Values estimated by a neural network for real and hypothetical materials

ML-DFT (r2SCAN) gives Sr$_3$HoS$_4$O$_3$F$_4$ in P2$_1$/c a m$_{dh}$* of 6.7 m_0. ML-DFT (r2SCAN) predicts that Na$_2$CdPuO$_4$ in P2/m has a m$_{dh}$* of 5.9 m_0.